Estimates from a network trained on simulations for real and hypothetical materials (not first-principles results).

[ML-r2SCAN+rVV10] LiAs4S6At (P6/mmm): predicted direct gap Eg,dir with spin-orbit coupling included = 1.47 eV
[ML-HSE06] Na2ThCl8 (C2/m): predicted direct gap Eg,dir with spin-orbit coupling included = 4.27 eV
[ML-r2SCAN+rVV10] PbGaBrCl2 (P21/m): predicted direct gap Eg,dir with spin-orbit coupling included = 2.86 eV
[ML-HSE06] YNdO2Te (P21/m) (remark: 4f levels left out): predicted direct gap Eg,dir with spin-orbit coupling included = 2.80 eV